Machine-learning estimates, not calculations

According to surrogate HSE06, the Li–vacancy complex (Li_Hf–V_Hf) in o-hafnium oxide (space group Pca2₁, no. 29) has a binding energy (positive if they attract) (Fermi level at the host's own trapped hole's level) of 1.14 eV.